Estimated by a model fitted to DFT

[ML-r2SCAN+rVV10] Pm-3m ScPd3(111) on P-3m1 SnS2(0001) (remark: this method failed a lab check: work of separation): interface separation energy = 1.46 J/m2